# A fitted model's guesses for known or invented materials (not calculations)

formula, space group, case, theory, remark, result
amorphous SiO₂/HfO₂ interface modified by an oxide layer of 50 at.% B and 50 at.% Pa on a cation basis, -, -, ML-r2SCAN meta-GGA, a learned potential made the glass; this method failed a lab check; the HfO2 is largely crystalline, threshold shift -0.238 V
H₁₃C₆S₂NCl₂O₉, "P1, No. 1", -, ML-r2SCAN+rVV10, -, predicted band gap 4.31 eV
Nb₂CeCaS₈, "P-1, No. 2", -, ML-GGA-PBEsol, -, shear modulus 19.3 GPa
In0.3125Ga0.6875P/In0.1875Al0.8125P on Al0.75Ga0.25As(001), -, -, ML-HSE06 with spin–orbit coupling, this method failed a lab check, hole barrier from the first layer into the second 0.41 eV
NiCs₃F₇, "P4/mbm, No. 127", -, ML-r2SCAN+U, -, energy of formation -2.49 eV per atom
SrS (100) [Fm-3m] on GaN (110) [F-43m], -, -, ML-r2SCAN+rVV10, this method failed a lab check, work of separation 0.75 J/m²
"amorphous tantalum aluminum titanium oxide (Al/(Ta+Al+Ti) = 0.32, Ti/(Ta+Al+Ti) = 0.2)", -, -, ML-r2SCAN meta-GGA, a learned potential made the glass, static dielectric constant 15.8
NaAsSe₂, "Cc, No. 9", "interstitial Na (Naᵢ), at the allowed chemical potentials that minimize its formation energy", ML-r2SCAN with HSE06 band edges, further charges may be stable, formation energy with Fermi level in mid gap 0.86 eV
SbS₂, "P2₁/c, No. 14", -, ML-r2SCAN+rVV10, -, static permittivity 34.4
CeKGeSe₄, "P2₁, No. 4", (001)-oriented surface, ML-r2SCAN+rVV10, -, ionization potential 3.28 eV
La2Ni3 on InP(001), -, -, ML-r2SCAN with HSE06 band edges, this method failed a lab check, electron barrier 0.02 eV
LaMgTc2, Pca21, "Mg and Tc on each other's sites, charge: 0", ML-r2SCAN meta-GGA, -, energy to exchange two nearby atoms 1.00 eV
ilmenite-type SnCaO₃, -, La substitutional on Ca (La_Ca), ML-HSE06 hybrid DFT, further charges may be stable, transition level above valence band (+1/0) 4.77 eV
AlAs0.75P0.25/GaAs0.1875P0.8125 on AlAs0.9375P0.0625(001), -, -, ML-HSE06 with spin–orbit coupling, this method failed a lab check, electron barrier from the first layer into the second 0.12 eV
Ni (111)/WB (110) (α-MoB type) stack, -, -, ML-r2SCAN+rVV10, this method failed a lab check, work of separation 4.30 J/m²
"a-Al₂O₃ covered by Ta₃Ba, interfacial oxygen 7 nm⁻²", -, -, ML-r2SCAN meta-GGA, a learned potential made the glass, unrelaxed work of separation 1.87 J/m²
Cd2SiGeAs3P, C2, at 300 K, ML-r2SCAN meta-GGA, -, isotopically pure lattice thermal conductivity 7.0 W/(m K)
SrSb2F12, P63/mcm, "neutral F vacancy, F-rich", ML-r2SCAN+rVV10, -, defect formation energy 4.17 eV
Sb, "R-3m, No. 166", single calcium impurity atom, ML-r2SCAN+rVV10, -, heat of solution from its element -1.09 eV
ScFeLi₂Ge₄O₁₂, "P-1, No. 2", -, ML-r2SCAN+U, without LO-TO splitting, top optical phonon 891 cm⁻¹
a-Al₂O₃ covered by crystalline Y₃PtC₄, -, -, ML-r2SCAN meta-GGA, a learned potential made the glass, unrelaxed work of separation 2.61 J/m²
Pd₂Pt, "P4/n, No. 85", -, "ML-r2SCAN, quasi-harmonic to first order", -, mean linear thermal expansion at 300 K by r2SCAN 11.1 10⁻⁶/K
junction between Si₀.₁₂₅Ge₀.₈₇₅ and ZnSe grown on Si₀.₂₅Ge₀.₇₅(001), -, -, ML-HSE06 with spin–orbit coupling, this method failed a lab check, hole barrier from the first layer into the second 1.41 eV
Zn3FeO4, Fmmm, -, ML-r2SCAN+U, -, energy of formation -1.55 eV per atom